Estimates for ideal, clean interfaces

Crystal, Theory, Remark, Work of separation [J m-2]
RhSi(111) [P2_13] on SrZnO2(100) [Pnma], ML-predicted r2SCAN+rVV10, this method failed a lab check: work of separation, 1.5
Tl(0001) [P6_3/mmc] on CrO2(110) [P4_2/mnm], ML-predicted r2SCAN+rVV10, -, 1.1